Properties predicted by machine learning (not calculations):

We ran ML-HSE06 + SOC on In0.375Al0.5Ga0.125P/Zn0.875Mg0.125Se on GaAs(001) (remark: this method failed a lab check) and found that its valence band lineup (first layer measured from the second layer) is 0.31 eV. When the Ga₀.₆₂₅Al₀.₃₇₅Sb/Ga₀.₇₅In₀.₂₅Sb heterojunction, pseudomorphic on In₀.₇₅Ga₀.₂₅As(001) is calculated with ML-HSE06 + SOC (remark: this method failed a lab check), the valence band lineup (first layer measured from the second layer) is -0.26 eV. When the AlSb/Ga₀.₂₅In₀.₇₅P heterojunction, pseudomorphic on InP(001) is calculated with ML-HSE06 + SOC (remark: this method failed a lab check), the valence band lineup (first layer measured from the second layer) is 0.80 eV. We ran ML-HSE06 + SOC on the Ga₀.₆₂₅In₀.₃₇₅P/InP heterojunction, pseudomorphic on Ge(110) (remark: this method failed a lab check) and found that its valence band lineup (first layer measured from the second layer) is -0.23 eV. When Si0.25Ge0.75/Si0.9375Ge0.0625 on Si0.875Ge0.125(001) is calculated with ML-HSE06 + SOC (remark: this method failed a lab check), the valence band lineup (first layer measured from the second layer) is 0.70 eV. We ran ML-HSE06 + SOC on the Mg₀.₁₈₇₅Zn₀.₈₁₂₅Te/Al₀.₁₂₅In₀.₈₇₅P heterojunction, pseudomorphic on AlAs₀.₁₈₇₅Sb₀.₈₁₂₅(001) (remark: this method failed a lab check) and found that its valence band lineup (first layer measured from the second layer) is 0.13 eV. When the InAs/In₀.₅Al₀.₅As₀.₉₃₇₅Sb₀.₀₆₂₅ heterojunction, pseudomorphic on InAs(001) is calculated with ML-HSE06 + SOC (remark: this method failed a lab check), the valence band lineup (first layer measured from the second layer) is 0.05 eV. We ran ML-HSE06 + SOC on the Ga₀.₁₈₇₅Al₀.₈₁₂₅As/Hg₀.₁₈₇₅Zn₀.₅Mg₀.₃₁₂₅S heterojunction, pseudomorphic on GaAs(001) (remark: this method failed a lab check) and found that its valence band lineup (first layer measured from the second layer) is 1.18 eV. When the In₀.₆₈₇₅Al₀.₀₆₂₅Ga₀.₂₅As/In₀.₃₇₅Al₀.₆₂₅As₀.₅P₀.₅ heterojunction, pseudomorphic on GaAs(001) is calculated with ML-HSE06 + SOC (remark: this method failed a lab check), the valence band lineup (first layer measured from the second layer) is 0.69 eV. We ran ML-HSE06 + SOC on the Hg₀.₁₂₅Zn₀.₈₇₅Se₀.₃₁₂₅Te₀.₆₈₇₅/InP₀.₁₂₅As₀.₈₇₅ heterojunction, pseudomorphic on InP(110) (remark: this method failed a lab check) and found that its valence band lineup (first layer measured from the second layer) is -0.17 eV. When the In₀.₅Al₀.₀₆₂₅Ga₀.₄₃₇₅P/In₀.₀₆₂₅Al₀.₃₇₅Ga₀.₅₆₂₅As heterojunction, pseudomorphic on GaAs(001) is calculated with ML-HSE06 + SOC (remark: this method failed a lab check), the valence band lineup (first layer measured from the second layer) is -0.34 eV. When GaSb/GaAs0.0625Sb0.9375 on InP(001) is calculated with ML-HSE06 + SOC (remark: this method failed a lab check), the valence band lineup (first layer measured from the second layer) is 0.05 eV.